Approximate values from a learned model for possibly hypothetical materials (not first-principles results):

We ran ML-r2SCAN+rVV10 with HSE06 band edges on 4H SiC(10-10) grown on AlN(10-10) [P6_3mc] and found that its conduction offset (film less substrate) is -0.84 eV.
We ran ML-r2SCAN+rVV10 with HSE06 band edges on Cm B4C(010) on Pnma Sb2S3(100) and found that its conduction offset (film less substrate) is 1.52 eV.
When MoS2(0001) [P6_3/mmc] grown on MgGeAs2(001) [I-42d] is calculated with ML-r2SCAN+rVV10 with HSE06 band edges, the conduction offset (film less substrate) is -0.39 eV.
When R-3 ZnSnF6(01-12) on 4H SiC(10-10) is calculated with ML-r2SCAN+rVV10 with HSE06 band edges, the conduction offset (film less substrate) is -0.74 eV.
When AgCd2GaS4(100) [Pmn2_1] grown on Ba2ZnN2(001) [I4/mmm] is calculated with ML-r2SCAN+rVV10 with HSE06 band edges, the conduction offset (film less substrate) is -0.77 eV.
We ran ML-r2SCAN+rVV10 with HSE06 band edges on Pnma LaLuO3(001) on Pm-3m BaSnO3(100) and found that its conduction offset (film less substrate) is 4.45 eV.
We ran ML-r2SCAN+rVV10 with HSE06 band edges on Sb2Te2Se(0001) [R-3m] grown on Te(10-10) [P3_121] and found that its conduction offset (film less substrate) is -0.32 eV.
When MnTe(10-12) [P6_3/mmc] grown on GaAs(110) [F-43m] is calculated with ML-r2SCAN+rVV10 with HSE06 band edges, the conduction offset (film less substrate) is -0.07 eV.
We ran ML-r2SCAN+rVV10 with HSE06 band edges on KLaO2(10-14) [R-3m] grown on SbI3(0001) [R-3] and found that its conduction offset (film less substrate) is 3.95 eV.
When Fm-3m PbTe(100) on R3m GeTe(11-20) is calculated with ML-r2SCAN+rVV10 with HSE06 band edges, the conduction offset (film less substrate) is -0.64 eV.
We ran ML-r2SCAN+rVV10 with HSE06 band edges on CaTiO3(100) [Pnma] grown on Rb2Te(110) [Fm-3m] and found that its conduction offset (film less substrate) is -0.95 eV.
When Ba2NF(10-14) [R-3m] grown on ScF3(100) [Pm-3m] is calculated with ML-r2SCAN+rVV10 with HSE06 band edges, the conduction offset (film less substrate) is -0.02 eV.